Properties predicted by machine learning for known or invented materials (not first-principles results):

| compound | symmetry | theory | transverse sound velocity [km/s] |
|---|---|---|---|
| Al$_{3}$Nb$_{2}$Zn$_{8}$Zr$_{3}$ | Pmn2$_{1}$, #31 | ML-r²SCAN | 3.4 |
| Ca$_{6}$Co$_{2}$Pt | P-31m, #162 | ML-r²SCAN+rVV10 | 2.0 |
| CsO$_{6}$VW | P2$_{1}$/c, #14 | ML-r²SCAN | 2.0 |
| CuGaSc$_{4}$Zn$_{2}$ | R-3m, #166 | ML-r²SCAN | 3.1 |
| AuLaSr$_{2}$ | Pnma, #62 | ML-r²SCAN | 1.4 |
| Ti2V3As5Pd15Pt10 | Cm | ML-r²SCAN | 2.1 |
| BaCa$_{10}$P$_{8}$Sr | R3, #146 | ML-r²SCAN+rVV10 | 3.0 |
| PdRu$_{4}$Y$_{5}$ | P4/mmm, #123 | ML-r²SCAN | 2.4 |
| PdSb$_{4}$Te$_{4}$Ti$_{4}$ | Pmm2, #25 | ML-r²SCAN | 2.5 |
| CoO$_{6}$Sc$_{2}$Ti | R3, #146 | ML-r²SCAN+U | 4.1 |
| Cu$_{3}$Ni$_{20}$Pt$_{10}$W$_{3}$ | P4/mmm, #123 | ML-r²SCAN | 2.5 |
| Ag$_{6}$GaIn$_{3}$Sn$_{7}$ | R-3m, #166 | ML-r²SCAN | 1.3 |
| Ca2Cu3Si5 | Amm2 | ML-r²SCAN | 3.6 |
| LaY2Ge8Au4 | P3m1 | ML-r²SCAN | 1.9 |
| NiOs$_{2}$ | Fm-3m, #225 | ML-r²SCAN | 2.8 |
| CuPdS$_{4}$V$_{2}$ | P-3m1, #164 | ML-r²SCAN | 3.0 |
| MgMo2N3 | P63/mmc | ML-r²SCAN | 5.1 |
| Ba3Mg7Be2Nb6O27 | P21/c | ML-r²SCAN | 3.9 |
| CuGa$_{2}$Mn$_{6}$O$_{18}$ | P-31m, #162 | ML-r²SCAN | 4.0 |
| MgTi4S8 | C2/m | ML-r²SCAN | 3.4 |
| Nd3N2SeBr | P21 | ML-r²SCAN+rVV10 | 2.2 |
| Mn$_{8}$Ru | I4/mmm, #139 | ML-r²SCAN | 2.9 |
| Al$_{3}$Cu$_{2}$NiSc$_{3}$ | P-62m, #189 | ML-r²SCAN | 3.3 |
| AgAsFe$_{2}$ | Cmcm, #63 | ML-r²SCAN | 2.1 |
| In$_{2}$Mg$_{8}$Ru | C2/m, #12 | ML-r²SCAN | 2.6 |
| CrMnN$_{2}$ | P6$_{3}$/mmc, #194 | ML-r²SCAN | 4.5 |
| CaCuLaS$_{3}$ | Pnma, #62 | ML-r²SCAN | 2.9 |
| Ag$_{2}$S$_{2}$ScSe | Cc, #9 | ML-r²SCAN | 1.6 |
| LaNi$_{2}$Sb$_{2}$Sc | P-3m1, #164 | ML-r²SCAN | 2.6 |
| Mo$_{2}$O$_{9}$SrTe | P2$_{1}$, #4 | ML-r²SCAN | 2.4 |
| As$_{6}$La$_{5}$Sc | C2/m, #12 | ML-r²SCAN+rVV10 | 2.8 |
| Ge$_{23}$H$_{32}$O$_{6}$ | P1, #1 | ML-r²SCAN+rVV10 | 1.6 |